* AlAs0.9375P0.0625/In0.1875Al0.3125Ga0.5As on GaAs(001): ML-HSE06+SOC (remark: this method failed a lab check) electron barrier from the first layer into the second 0.06 eV
* junction between In0.75Al0.25As and In0.5625Al0.25Ga0.1875As on a (110) InP substrate: ML-HSE06+SOC (remark: this method failed a lab check) hole barrier from the first layer into the second 0.09 eV
* Zn3BO7As in Cm, zinc vacancy diffusion, ion charge: 2, path: the easiest: ML-r2SCAN on a learned potential's paths migration barrier 0.73 eV
* a-SiO1.45N0.36/InGaAs2 heterojunction: ML-r2SCAN with hybrid band edges (remark: a learned potential made the glass; this method failed a lab check) electron barrier 4.27 eV
* SmLiS2 in I41/amd: ML-r2SCAN+rVV10 (remark: without LO-TO splitting) highest zone-center phonon frequency 299 cm-1
* P6422 TaSi2(10-10) on I4/mcm KInTe2(100): ML-r2SCAN+rVV10 with HSE06 band edges (remark: this method failed a lab check) electron barrier 0.22 eV
* Fd-3m Si(100) with a C2/m BiSe2(100) overlayer: ML-r2SCAN+rVV10 with HSE06 band edges valence offset (film less substrate) 0.08 eV
* V3Nd8N2(221) in C2/m: ML-r2SCAN work function 2.98 eV
* Zn4Se4S3O9 in Cc: ML-HSE06 electronic permittivity 3.50
* Ac2SbP in P63/mmc, (10-10) surface: ML-r2SCAN work function 3.62 eV
* monolayer arsenene on Ir(110): ML-r2SCAN+rVV10 unrelaxed work of separation 3.41 J/m²
* Ag24Sb19Se57 glass: ML-r2SCAN (remark: a learned potential made the glass) static dielectric constant 24.6
* Fm-3m ZrN(100) contact to Pm-3m SrMnO3(100): ML-r2SCAN+rVV10 with HSE06 band edges (remark: this method failed a lab check) electron barrier 0.04 eV
* a-Sn0.8B0.2O1.38N0.35/Si heterojunction: ML-r2SCAN with hybrid band edges (remark: a learned potential made the glass; this method failed a lab check) electron barrier -0.36 eV
* Ir26Tl26TcSe in F-43m: ML-HSE06 estimated band gap 0.00 eV
* amorphous Si73Ta22Y5 oxide: an ML model of a learned potential density 3.40 g/cm³